orthorhombic AlFe$_{2}$ScC (space group Cmcm); ML-r²SCAN; G-modulus 64 GPa
a-Sb$_{11}$Se$_{48}$S$_{41}$; ML-r2SCAN+D3 (remark: a learned potential made the glass); formation energy per atom 0.0 eV atom⁻¹
trigonal W$_{3}$As$_{4}$Se$_{12}$ (space group P31m); ML-r2SCAN+rVV10 (remark: without LO-TO splitting); highest-frequency Γ mode without LO–TO splitting 307 cm^-1
tetragonal CoLaGe (space group I4$_{1}$md); ML-r²SCAN; intrinsic resistivity at 300 K 151 μΩ cm